Machine-learning estimates, not calculations

{"formula": "Cu2O", "sg": "Pn-3m", "case": "phosphorus migration by the interstitial mechanism, cuprite, charge +3", "xc": "ML-r2SCAN", "migration enthalpy [eV]": 1.18}